None of the values below was calculated or measured; each is a machine-learned estimate of what the named method would yield. Some random noise has been added.

With the estimated HSE06 functional, the pair binding strength (energy by which the neutral pair lies below its separate neutral constituents) for the nearest-neighbour configuration of the W-on-Sn substitution and one Sb atom in place of a host O atom in litharge-type SnO works out to 0.4 eV.
The estimated HSE06 complex binding energy (sum of the two neutral formation energies minus that of the neutral pair) for In0.5Ga0.5As, with In and Ga in alternate (001) planes (the real alloy is mostly random) with Sc on the Ga sublattice sitting right next to a single Ru atom replacing Ga is about 0.2 eV.
The entry for one Se atom in place of a host Mo atom with the B adatom as its nearest neighbour in monolayer MoTe2 records the estimated HSE06 pair binding energy (energy of the isolated neutral defects minus that of the neutral pair) as 0.8 eV.
The estimated HSE06 result for the pairing energy (isolated neutral defects minus neutral pair, positive if bound) of substitutional Si on the Se site paired with H occupying one Se site at nearest-neighbour distance in monolayer MoSe2 is 0.97 eV.
Going by estimated HSE06, the pair binding energy for HfO2 (P21/c) containing one Ni atom in place of a host Hf atom and the W interstitial as nearest neighbours (remark: all defects neutral) should be 8.40 eV.
Our estimated HSE06 estimate of the binding energy for ZnS with the Cl-on-S substitution sitting right next to substitutional C on the S site (remark: all defects neutral) is 3.4 eV.
Estimated HSE06 puts the pairing energy (isolated neutral defects minus neutral pair, positive if bound) for an interstitial Hf atom and an interstitial Ni atom in adjacent positions in the tetragonal SrTiO3 lattice at about 0.0 eV.
We report the estimated HSE06 association energy (energy released on pairing, with all species neutral) for substitutional N on the Sb site next to one Br atom in place of a host Sb atom in zinc-blende GaSb as 0.99 eV.
The neutral-state binding energy obtained with estimated HSE06 for an extra F atom between lattice sites and the Ta interstitial in adjacent positions in the β-Ga2O3 lattice is 4.3 eV.
If you need the neutral complex binding energy for bixbyite Y2O3 with In on the Y sublattice sitting right next to one S atom in an interstitial position, estimated HSE06 gives 1.24 eV.
Using estimated HSE06, we find that the pairwise binding energy for Sb on the P sublattice in the first coordination shell of the As-on-P substitution in GaP (F-43m) (remark: all defects neutral) is 0.4 eV.
In estimated HSE06, the pairing energy (isolated neutral defects minus neutral pair, positive if bound) associated with interstitial H as a nearest neighbour of Nb occupying one Ga site in GaSb is about 1.5 eV.
In estimated HSE06, the pair binding energy (energy of the isolated neutral defects minus that of the neutral pair) associated with the nearest-neighbour configuration of an interstitial S atom and Bi on the Cu sublattice in Cu2O (Pn-3m) is 1.80 eV.
Applied to P at a site normally held by O paired with the Ge_Sn substitutional defect at nearest-neighbour distance in litharge-type SnO (remark: all defects neutral), estimated HSE06 gives the pair binding energy as 0.1 eV.
The complex binding energy (sum of the two neutral formation energies minus that of the neutral pair) for one Al atom adsorbed on the sheet paired with a single B atom replacing W at nearest-neighbour distance in monolayer WS2, according to estimated HSE06, is 4.18 eV.
The estimated HSE06 data give the pair binding energy (energy of the isolated neutral defects minus that of the neutral pair) for a defect pair in ZrSiO4 (I41/amd) with the Pd-on-Zr substitution next to Mn occupying one Si site as about 1.6 eV.
Density functional theory with estimated HSE06 puts the defect-pair binding energy (all species neutral, positive for attraction) for the Sn-on-Sc substitution and Te substituting for O side by side in bixbyite Sc2O3 at about -0.5 eV.
